Moreover, Sn$_2$Rh$_2$Pr has an ML-estimated Debye temperature of 430 K.
pretty sure the ML-estimated Debye θ of Nb<sub>3</sub>Co is 428 K
In Ge<sub>2</sub>Pt<sub>3</sub>S<sub>2</sub> the ML-estimated Debye temperature is 230 K at room temperature.
YTlRh — ML-estimated Debye temperature θ_D: 210 K
Mn<sub>1.37</sub>Ir<sub>0.63</sub>, ML-estimated Debye temperature: 376 K (RT)
This thesis concerns Au<sub>0.2</sub>Pd<sub>0.8</sub>Te<sub>2</sub>, which has an ML-estimated Debye temperature of 185 kelvin.
% LuNi<sub>4</sub>Ge: ML-estimated θ_D = 359 K
Note that the room-temperature ML-estimated characteristic Debye temperature of tetragonal Tl(NiO)<sub>2</sub> (I4/mmm) is 224 K.
Na<sub>0.985</sub>Ba<sub>0.007</sub>V<sub>0.7</sub>As<sub>0.3</sub>O<sub>2.91</sub> exhibits an ML-estimated Debye temperature θ_D of 380 K.
Likewise, LuB<sub>2</sub>Mn possesses an ML-estimated Debye temperature of 883 kelvin.
For comparison, GdMnGe<sub>3</sub> has an ML-estimated Debye temperature θ_D of 270 K.
pretty sure the ML-estimated Debye temperature of SrCoSn is 205 K